Machine-learning estimates for real and hypothetical materials.

Ca3Mg15Ni2Pd4 (Immm) by ML-r2SCAN meta-GGA => CIE 1976 lightness 87